| Crystal | Space group | Theory | Estimated band gap [eV] |
|---|---|---|---|
| Tl5Cd3Cu12 | P-62m | ML-r2SCAN+rVV10 | 0.00 |